1. Tl2SiBr4Cl2 in I4/mmm: ML-HSEsol (remark: without LO-TO splitting) top optical phonon 433 cm⁻¹
2. Li4HfAl2TeW3O19 in P-1: ML-r2SCAN meta-GGA (remark: without LO-TO splitting) top optical phonon 914 cm⁻¹